Estimates from a network trained on simulations for known or invented materials (not calculations):

We ran an ML model of a dielectric-dependent hybrid + SOC on the Ca$_{0.5}$Pb$_{0.5}$SnO$_3$/PbSnO$_3$ heterojunction, (001) orientation, at the in-plane lattice constant of YIn$_{0.75}$Lu$_{0.25}$O$_3$ (remark: this method failed a lab check) and found that its conduction band offset E$_c$(second layer) − E$_c$(first layer) is -0.34 eV.
We ran an ML model of a dielectric-dependent hybrid + SOC on the PbHfO$_3$/Ba$_{0.5}$Pb$_{0.5}$Sn$_{0.5}$Ti$_{0.5}$O$_3$ heterojunction, (001) orientation, at the in-plane lattice constant of BaZrO$_3$ (remark: this method failed a lab check) and found that its conduction band offset E$_c$(second layer) − E$_c$(first layer) is -0.02 eV.
When the β-Al$_{0.75}$Ga$_{1.25}$O$_3$/β-In$_{0.25}$Ga$_{1.75}$O$_3$ heterojunction, ($\bar{2}$01) orientation, at the in-plane lattice constant of β-Ga$_2$O$_3$ is calculated with an ML model of a dielectric-dependent hybrid + SOC (remark: this method failed a lab check), the conduction band offset E$_c$(second layer) − E$_c$(first layer) is -0.62 eV.
When the Sr$_{0.5}$Ca$_{0.5}$Hf$_{0.75}$Sn$_{0.25}$O$_3$/Ba$_{0.5}$Ca$_{0.5}$SnO$_3$ heterojunction, (001) orientation, at the in-plane lattice constant of LaScO$_3$ is calculated with an ML model of a dielectric-dependent hybrid + SOC (remark: this method failed a lab check), the conduction band offset E$_c$(second layer) − E$_c$(first layer) is -2.79 eV.
We ran an ML model of a dielectric-dependent hybrid + SOC on the KTa$_{0.5}$Sb$_{0.5}$O$_3$/YSc$_{0.75}$In$_{0.25}$O$_3$ heterojunction, (001) orientation, at the in-plane lattice constant of LaScO$_3$ (remark: this method failed a lab check) and found that its conduction band offset E$_c$(second layer) − E$_c$(first layer) is 2.04 eV.
When the β-Al$_{0.5}$In$_{0.5}$GaO$_3$/β-AlIn$_{0.25}$Ga$_{0.75}$O$_3$ heterojunction, (010) orientation, at the in-plane lattice constant of β-Al$_{0.75}$Ga$_{1.25}$O$_3$ is calculated with an ML model of a dielectric-dependent hybrid + SOC (remark: this method failed a lab check), the conduction band offset E$_c$(second layer) − E$_c$(first layer) is 0.81 eV.
When the β-Al$_{0.25}$In$_{0.5}$Ga$_{1.25}$O$_3$/β-Al$_{0.75}$In$_{0.5}$Ga$_{0.75}$O$_3$ heterojunction, ($\bar{2}$01) orientation, at the in-plane lattice constant of β-Al$_{0.5}$In$_{0.5}$GaO$_3$ is calculated with an ML model of a dielectric-dependent hybrid + SOC (remark: this method failed a lab check), the conduction band offset E$_c$(second layer) − E$_c$(first layer) is 0.23 eV.
We ran an ML model of a dielectric-dependent hybrid + SOC on La0.5Y0.5ScO3/La0.5Bi0.5GaO3, coherently strained to (001)-oriented BiAl0.25Sc0.75O3 (remark: this method failed a lab check) and found that its conduction band offset E$_c$(second layer) − E$_c$(first layer) is -1.55 eV.